Within ML-r2SCAN, potassium magnesium hydride in #194 is found to have a ΔEf of -0.32 eV atom⁻¹.
the barium calcium niobium oxide Ba2Ca3Nb10O30 in #1 was studied in ML-r2SCAN, where its ΔEf equals -3.10 eV atom⁻¹.